formula & space group & system & functional & result \\
\hline
MnPo2Se4V2 & R3m, no. 160 & - & ML-r2SCAN+rVV10 & predicted energy band gap 0.00 eV \\
Bi3Ca2Cs2RbSr4 & P-1, no. 2 & - & ML-r2SCAN+rVV10 & modulus of rigidity 6.6 GPa \\
La7Y3 & Immm, no. 71 & single La ↔ Y site swap, charge: 0 & ML-DFT-r2SCAN & ΔE for site exchange of a nearby atom pair -0.09 eV \\
Fr2Ge2Hg3S8 & P-1, no. 2 & single Fr ↔ Hg site swap, charge: 0 & ML-r2SCAN+rVV10 & ΔE for site exchange of a nearby atom pair 1.64 eV \\
Bi6HHf3Nb6 & P4/mmm, no. 123 & neutral hydrogen vacancy (VH), H-rich & ML-r2SCAN+rVV10 & E_form 0.96 eV \\
InSbSc6(201) & Pm-3, no. 200 & - & ML-DFT-PBEsol & work function Φ 3.55 eV \\
Al10Zn3Ga2Ni25 & I4/mmm & - & ML-DFT-r2SCAN & Drude plasma frequency 3.82 eV \\
PdBi2/aluminum nitride (000-1) Schottky contact & - & - & ML-DFT-r2SCAN & interfacial energy γ 2.16 J m-2 \\